Machine-learning estimates, not calculations

{"compound": "OsSb2(010)/Ca2SnO4(010) stack", "method": "ML-predicted r2SCAN+rVV10", "work of separation [J/m²]": 1.73}
{"compound": "Pnma NiGe(011) on C2/c PrNbO4(22-1)", "method": "ML-predicted r2SCAN+rVV10", "remark": "this method failed a lab check: work of separation", "work of separation [J/m²]": 0.95}
{"compound": "TmAu(110)/CuS2(110) stack", "method": "ML-predicted r2SCAN+rVV10", "work of separation [J/m²]": 2.87}
{"compound": "Ba2Nb5O9(001)/PbF2(111) stack", "method": "ML-predicted r2SCAN+rVV10", "remark": "this method failed a lab check: work of separation", "work of separation [J/m²]": 0.87}
{"compound": "Hf(0001)–B-type pentoxide-type Ta2O5(110) interface", "method": "ML-predicted r2SCAN+rVV10", "remark": "this method failed a lab check: a work of adhesion's change between two substrates", "work of separation [J/m²]": 2.52}
{"compound": "Be(0001)–CrB-type TaB(101) interface", "method": "ML-predicted r2SCAN+rVV10", "remark": "this method has passed no lab check, and failed one on pairs that react", "work of separation [J/m²]": 3.35}
{"compound": "PrPt2(100)/Ni2Ge(001) stack", "method": "ML-predicted r2SCAN+rVV10", "work of separation [J/m²]": 3.39}
{"compound": "I4/mmm HfH2(101) on I-4 ZnGa2Te4(001)", "method": "ML-predicted r2SCAN+rVV10", "remark": "this method failed a lab check: work of separation", "work of separation [J/m²]": 1.23}
{"compound": "PdHg(110)/ZnTe(111)B stack", "method": "ML-predicted r2SCAN+rVV10", "remark": "this method failed a lab check: work of separation", "work of separation [J/m²]": 0.92}
{"compound": "RuO2(110)/NiSb2(101) stack", "method": "ML-predicted r2SCAN+rVV10", "work of separation [J/m²]": 1.53}
{"compound": "P63/mmc Al5C3N(0001) on R-3m KLaO2(0001)", "method": "ML-predicted r2SCAN+rVV10", "work of separation [J/m²]": 0.28}
{"compound": "P6/mmm ScB2(10-11) on I4/m Hf5Te4(110)", "method": "ML-predicted r2SCAN+rVV10", "work of separation [J/m²]": 1.62}
{"compound": "Fm-3m Cu(110) on R-3c AlF3(01-12)", "method": "ML-predicted r2SCAN+rVV10", "remark": "this method failed a lab check: work of separation", "work of separation [J/m²]": 0.44}
{"compound": "ThGe(100)/WSi2(001) stack", "method": "ML-predicted r2SCAN+rVV10", "work of separation [J/m²]": 2.32}
{"compound": "Ru(0001)/Pb(100) stack", "method": "ML-predicted r2SCAN+rVV10", "work of separation [J/m²]": 2.33}
{"compound": "Fm-3m Al(110) on Fm-3m LaSe(100)", "method": "ML-predicted r2SCAN+rVV10", "work of separation [J/m²]": 1.07}
{"compound": "GaS(0001)/Li2O(111) stack", "method": "ML-predicted r2SCAN+rVV10", "work of separation [J/m²]": 0.25}
{"compound": "Ba2ZnBi2(010)/Y3TaO7(010) stack", "method": "ML-predicted r2SCAN+rVV10", "work of separation [J/m²]": 0.78}
{"compound": "P6/mmm NbAu2(11-20) on Fm-3m NdSe(100)", "method": "ML-predicted r2SCAN+rVV10", "work of separation [J/m²]": 2.08}
{"compound": "AlSb(100)/ZnGa2O4(100) stack", "method": "ML-predicted r2SCAN+rVV10", "work of separation [J/m²]": 2.45}
{"compound": "Pb(111)–TiO2(110) (rutile type) interface", "method": "ML-predicted r2SCAN+rVV10", "remark": "this method failed a lab check: a work of adhesion's change between two substrates", "work of separation [J/m²]": 0.73}
{"compound": "PdSb2(100)/TaMoN(001) stack", "method": "ML-predicted r2SCAN+rVV10", "work of separation [J/m²]": 1.13}
{"compound": "AgMg(110) on C(0001) (graphite structure)", "method": "ML-predicted r2SCAN+rVV10", "remark": "this method failed its lab check", "work of separation [J/m²]": 0.36}
{"compound": "TaS3(10-2)/MnTe(10-10) stack", "method": "ML-predicted r2SCAN+rVV10", "remark": "this method failed a lab check: work of separation", "work of separation [J/m²]": 0.3}